C14H12O8SZn in P2/c, No. 13 by ML-r2SCAN+rVV10 => bulk modulus B 19.3 GPa
interface of In0.6875Al0.25Ga0.0625P with AlAs, strained to Ge (110) by ML-HSE06 + SOC (remark: this method failed a lab check) => conduction-band offset (AlAs minus In0.6875Al0.25Ga0.0625P) -0.08 eV
LaPd5/GaP(100) by ML-r2SCAN meta-GGA => interfacial energy per unit area (γ_int) -0.12 J/m²
PtSr2Si2(100) surface in C2/m, No. 12 by ML-r2SCAN meta-GGA => surface formation energy 0.72 J/m²
melt-quenched amorphous boron aluminum oxynitride (Al/(B+Al) = 0.27, N/(N+O) = 0.27) by ML-r2SCAN+rVV10 (remark: a learned potential made the glass) => mass density ρm 2.24 g/cm^3
Li2KSi in F-43m, (110) surface by ML-r2SCAN meta-GGA => surface formation energy 0.40 J/m²
Al alloyed with Sn (T = 850 K) by ML-r2SCAN meta-GGA => free energy of grain boundary segregation -0.65 eV
Sn2As2O7 in C2/m, (010) surface by ML-r2SCAN+U => surface formation energy 0.17 J/m²
InZn4Si5 in Amm2, No. 38, Zn and Si on each other's sites, charge: 0 by ML-r2SCAN meta-GGA => energy cost of swapping two nearby atoms 0.18 eV
Nd10S19 in P42/n, Se on S's site by ML-r2SCAN with HSE06 band edges (remark: further charges may be stable; 4f levels left out) => (+/0) charge transition level above the VBM 0.19 eV
cubic C(111) on trigonal Sm2O2Se(01-11), coincidence cell 2 by ML-r2SCAN+rVV10 (remark: this method failed a lab check) => work of separation (WoS) 1.89 J/m²
Y3AsO6 in R-3, (21-34) surface, from the bulk band edges by ML-HSE06 hybrid DFT => ionization potential (IP) 4.67 eV
a-ZrO2 with a largely disordered NbY metal gate, with 4.5 interfacial O atoms per nm² by ML-r2SCAN meta-GGA (remark: a learned potential made the glass; this method failed a lab check) => metal gate effective work function 3.46 eV
ScNi2Ga/AlN(10-10) by ML-r2SCAN meta-GGA => interfacial energy per unit area (γ_int) 1.30 J/m²
MgAg2Cl4 in C2/m, No. 12 by ML-r2SCAN+rVV10 => hole effective mass mp* 2.18 m_e
Pb2SiSe4 in P21/c, (100) surface by ML-RPBE => CO adsorption energy (RPBE) -0.02 eV
ZnGa2O4(001)–Cu3Au(111) interface by ML-r2SCAN+rVV10 with HSE06 band edges => Schottky barrier to the conduction band 1.29 eV
Ag2Ca3 in R-3, No. 148 by ML-r2SCAN meta-GGA => bulk resistivity at room temperature 23.7 μΩ cm
Bi6Sn3Se8S4 in C2/m, No. 12 by ML-r2SCAN meta-GGA => formation energy per atom -0.45 eV per atom
MgEr/AlN(0001) by ML-r2SCAN meta-GGA => interfacial energy per unit area (γ_int) 0.99 J/m²
BaWO4(101)–NiAl(110) interface by ML-r2SCAN+rVV10 with HSE06 band edges => Schottky barrier to the conduction band 2.23 eV
CoTe2 (cobalt ditelluride) in Pa-3, No. 205, (100) facet by ML-r2SCAN+rVV10 => vacuum work function 4.59 eV
thortveitite-type manganese(II) diarsenate by ML-r2SCAN+U => predicted bandgap 2.44 eV
Pd5Te3 in P-43m, (100) surface by ML-r2SCAN meta-GGA => vacuum work function 4.71 eV
B2As in C2/m by ML-r2SCAN+rVV10 => hole effective mass mp* 0.63 m_e
interface of PbHf0.75Ti0.25O3 with Ba0.5Sr0.5TiO3, strained to Na0.5Ag0.5Ta0.5Nb0.5O3 (001) by an ML model of a dielectric-dependent hybrid + SOC (remark: this method failed a lab check) => conduction-band offset (Ba0.5Sr0.5TiO3 minus PbHf0.75Ti0.25O3) -0.43 eV
BiAlBr3Cl3 in P-1, No. 2 by ML-r2SCAN meta-GGA => shear modulus G 3.89 GPa
Ta3CsSe3 in P6_3/m, No. 176 by ML-r2SCAN meta-GGA => predicted bandgap 0.00 eV
a-HfSiO4 with a Pt3Sc metal gate by ML-r2SCAN meta-GGA (remark: a learned potential made the glass) => unrelaxed interfacial separation energy per unit area 1.54 J/m²
Tl2WO6Te in P4/mbm, No. 127 by ML-r2SCAN meta-GGA => conduction-band effective mass 0.88 m_e
amorphous Ba71La22W7 oxide by ML-r2SCAN with HSE06's shift (remark: a learned potential made the glass; this method failed a lab check) => predicted E_Tauc 3.92 eV
amorphous V73Si27 oxynitride with 19% N by an ML model of a learned potential => ρ_mass 3.76 g/cm^3